Machine-learning estimates, not calculations

- diamond cubic Si (Fd-3m), As on Si's site next to interstitial Fe: ML-hybrid DFT (HSE06) (remark: shallow levels aren't counted) (+/0) CTL below the CBM 0.09 eV
- monoclinic HfO2 (P21/c), B on Hf's site next to S on O's site: ML-hybrid DFT (HSE06) (remark: shallow levels aren't counted) (3+/+) CTL below the CBM 3.37 eV
- Si3N4 (P63/m), Ge migration by the interstitial mechanism, β-phase, charge +4: ML-estimated DFT (r2SCAN) migration barrier 0.4 eV
- MgO (Fm-3m), Te on O's site next to a vacancy of Mg: ML-estimated hybrid DFT (HSE06) binding energy E_b (neutral pair from neutral constituents, positive = bound) 5.21 eV
- anatase titanium dioxide (No. 141), rhenium diffusing interstitially, net charge +5: surrogate DFT (r2SCAN) migration barrier 2.08 eV
- bixbyite indium oxide (No. 206), titanium diffusing interstitially, doubly positive: surrogate DFT (r2SCAN) migration barrier 1.66 eV
- 4H-SiC (P63mc), Pd on Si's site next to Sn on C's site: surrogate hybrid DFT (HSE06) binding energy E_b ((Pd_Si–Sn_C)^•• from Pd_Si^• + Sn_C^•, positive = bound) 1.45 eV
- h-boron nitride, Ge_B-Li_B complex: ML-predicted hybrid DFT (HSE06) binding energy E_b (neutral pair from neutral constituents, positive = bound) 3.3 eV
- cubic gallium arsenide, Ga_i-Li_i complex: ML-predicted hybrid DFT (HSE06) (remark: shallow levels aren't counted) (4+/2+) CTL above the VBM 0.04 eV
- wurtzite beryllium oxide (No. 186), Ta_Be-Be_i complex: ML-hybrid DFT (HSE06) binding energy E_b ((Ta_Be–Be_i)^× from Ta_Be^× + Be_i^×, positive = bound) 3 eV
- wurtzite aluminum nitride, B_Al-Te_N complex: ML-predicted hybrid DFT (HSE06) binding energy E_b ((B_Al–Te_N)^× from B_Al^× + Te_N^×, positive = bound) 1.7 eV
- alpha-alumina, Cu_Al-K_i complex: estimated hybrid DFT (HSE06) (remark: shallow levels aren't counted) (0/-) CTL above the VBM 3.44 eV
- carbon (No. 227), Zn_C-N_i complex: ML-hybrid DFT (HSE06) binding energy E_b (neutral pair from neutral constituents, positive = bound) 3.55 eV
- monoclinic zirconia, Te_O-Cl_i complex: surrogate hybrid DFT (HSE06) binding energy E_b ((Te_O–Cl_i)′ from Te_O^× + Cl_i′, positive = bound) 0.65 eV
- C-type yttrium oxide, N_O-Sb_Y complex: estimated hybrid DFT (HSE06) binding energy E_b ((N_O–Sb_Y)^•• from N_O^× + Sb_Y^••, positive = bound) 0.79 eV
- alpha-gallium nitride, As_Ga-Li_Ga complex: surrogate hybrid DFT (HSE06) binding energy E_b (neutral pair from neutral constituents, positive = bound) 5.38 eV
- CaF2 (Fm-3m), Cl on F's site next to Re on Ca's site: ML-hybrid DFT (HSE06) binding energy E_b ((Cl_F–Re_Ca)^••• from Cl_F^× + Re_Ca^•••, positive = bound) 0.92 eV
- HfZrO4 (Pc), Sr on Zr's site next to Zn on Hf's site, an ordered alloy: estimated hybrid DFT (HSE06) binding energy E_b (Fermi level at the host's own trapped hole's level, positive = bound) 0.86 eV
- cubic scandium oxide (No. 206), N_O-Re_Sc complex: surrogate hybrid DFT (HSE06) (remark: shallow levels aren't counted) (5+/4+) CTL below the CBM 4.84 eV
- rutile SnO2 (P42/mnm), In on Sn's site next to La on Sn's site: ML-estimated hybrid DFT (HSE06) (remark: shallow levels aren't counted) (0/-) CTL above the VBM 0.91 eV
- ZnO (P63mc), Mo migration by the vacancy mechanism, wurtzite, on Zn's site, paired with a vacancy of Zn, charge -1: surrogate hybrid DFT (HSE06) migration barrier 1.68 eV
- zinc-blende SiGe (F-43m), B on Ge's site next to Se on Si's site, an ordered alloy: ML-hybrid DFT (HSE06) (remark: shallow levels aren't counted) (0/-) CTL above the VBM 0.97 eV